Learned estimates of DFT results for real and hypothetical materials (not calculations)

| Formula | Symmetry | Theory | Imaginary dielectric function ε2(633 nm) |
|---|---|---|---|
| Sc5Nb12SnAu intermetallic | I41/amd | ML-r²SCAN | 21.4 |
| TaB14Mo | Cmmm | ML-r²SCAN | 9.6 |
| ScNiBi2 intermetallic | P-3 | ML-r²SCAN+rVV10 | 21.4 |
| BaMg6Ca intermetallic | C2/m | ML-r²SCAN | 12.0 |